Estimates from a network trained on simulations for real and hypothetical materials (not calculations)

rhombohedral Sb3TeS3Br [R3m], for T = 300 K | ML-DFT (r2SCAN) | tunnelling percent of conductivity 19.9
KGeP [P63mc], at 300 K | ML-r2SCAN+rVV10 | tunnelling percent of conductivity 1.3
tetragonal GdMoO(AsO4)2 [P4/ncc], for T = 300 K | ML-r2SCAN+U | tunnelling percent of conductivity 25.5
CeTi2O5 [P-1], at 300 K | ML-r2SCAN+U | tunnelling percent of conductivity 10.9
orthorhombic B2CuSnO6 [Imm2], for T = 300 K | ML-DFT (r2SCAN) | tunnelling percent of conductivity 2.7
monoclinic La3Ga5ZrO14 [C2/m], for T = 300 K | ML-DFT (r2SCAN) | tunnelling percent of conductivity 32.8
orthorhombic LaSF [Pnma], for T = 300 K | ML-DFT (r2SCAN) | tunnelling percent of conductivity 7.7
trigonal In2VSe4 [P-3m1], for T = 300 K | ML-r2SCAN+rVV10 | tunnelling percent of conductivity 1.1
tetragonal Ag2FeGaTe4 [P-4m2], for T = 300 K | ML-DFT (r2SCAN) | tunnelling percent of conductivity 5.8
CaInSnS4N [P2/m], at 300 K | ML-r2SCAN+rVV10 | tunnelling percent of conductivity 13.4
Y8Po4TeSe7 [Immm], at 300 K | ML-r2SCAN+rVV10 | tunnelling percent of conductivity 5.3
monoclinic Ag3Sc(PO4)2 [C2/m], for T = 300 K | ML-DFT (r2SCAN) | tunnelling percent of conductivity 39.2